{"compound": "HfWAl6", "space_group": "P4/mmm", "method": "ML-r2SCAN", "modulus of rigidity (G) [GPa]": 103}
{"compound": "BaAuSb", "space_group": "P-6m2", "system": "Ba and Au on each other's sites, charge: 0", "method": "ML-r2SCAN", "defect formation energy E_form of a closely spaced antisite pair [eV]": 4.70}
{"compound": "Ga3YO6(10-11) slab", "space_group": "R-3", "method": "ML-r2SCAN", "surface energy σ [J/m^2]": 1.17}
{"compound": "Ca6RuO8", "space_group": "Fm-3m", "method": "ML-r2SCAN", "modulus of rigidity (G) [GPa]": 69}
{"compound": "Mg2PbP2", "space_group": "Pnma", "method": "ML-r2SCAN+rVV10", "formation enthalpy [eV atom⁻¹]": -0.44}
{"compound": "Fe2(Ge2O4)(HPO3)2·4H2O(010) slab", "space_group": "P-1", "system": "from the bulk band edges", "method": "ML-r2SCAN", "ionization potential [eV]": 4.86}
{"compound": "β-(Al0.625Ga0.375)2O3/β-Al1.5In0.25Ga0.25O3 heterojunction, (010) orientation, at the in-plane lattice constant of β-Al0.5Ga1.5O3", "method": "an ML model of a dielectric-dependent hybrid+SOC", "remark": "this method failed a lab check", "CBM of β-Al1.5In0.25Ga0.25O3 relative to β-Al1.25Ga0.75O3 [eV]": -0.38}
{"compound": "SrNb8O14", "space_group": "Pbam", "system": "Sc_{i}", "method": "an ML model of the study of a defect (r2SCAN, against HSE06's band edges)", "remark": "further charges may be stable", "defect formation energy at mid-gap under the most favorable growth conditions [eV]": 0.95}
{"compound": "Hf2Zn2TeSe8", "space_group": "I4", "method": "ML-r2SCAN+rVV10", "electron effective mass m* [m₀]": 0.42}
{"compound": "BaMg2P2", "space_group": "P-3m1", "system": "Sc_{Mg}", "method": "ML-r2SCAN+rVV10 with HSE06 band edges", "remark": "further charges may be stable", "trap level Et − Ev (1+/0) [eV]": 1.74}
{"compound": "CsAgO", "space_group": "I4/mmm", "system": "La on Ag's site, in the growth that favours it most", "method": "ML-r2SCAN+rVV10 with HSE06 band edges", "remark": "further charges may be stable", "energy of defect formation with the Fermi level at the gap centre [eV]": 4.73}
{"compound": "amorphous Li45Mo43Ge12 oxide", "method": "ML-r2SCAN+rVV10", "remark": "a learned potential made the glass", "E_form [eV atom⁻¹]": -2.29}
{"compound": "C2/c YNbO4(22-1) on F-43m ZnTe(111)A, fit 2", "method": "ML-r2SCAN+rVV10 with HSE06 band edges", "VBM of YNbO4 relative to ZnTe [eV]": -3.64}
{"compound": "Sb4PdWF4", "space_group": "P1", "method": "ML-r2SCAN+rVV10", "estimated bandgap [eV]": 0.15}
{"compound": "CaLaAgHgO4", "space_group": "P2/c", "method": "ML-PBE0", "formation enthalpy [eV atom⁻¹]": -2.00}
{"compound": "amorphous (B2O3)0.37(HfO2)0.63", "method": "ML-r2SCAN+rVV10", "remark": "a learned potential made the glass", "E_form [eV atom⁻¹]": -3.13}